Estimates, from a fitted model

Table. ML-estimated band gap [electron-volts].
Cs2Cd3Te3.4S0.6 2.43
Li2MnSn3Se4.8S3.2 1.42
cadmium mercury selenide Cd0.73Hg0.27Se 0.95
terbium scandium indium carbide Tb0.75Sc0.25In3C3 1.05
mercury lead bromide Hg0.94Pb0.06Br 2.52
cesium cadmium gallium selenide CsCdGaSe3 2.55
GePbS2 1.32
GdSb3(PbO4)3 3.34
Ga2P3K11O13 5.04
Ag3SeBr 0.83
AlSeF 3.72
Cs3Gd3Ho4Hg3S15 2.54
sodium silver antimonide NaAg2Sb 0.60
CrFeBi1.2Gd0.8O6 1.73
Ba5Sr5Mn2CoTe15 1.16
AgBiTeS 0.31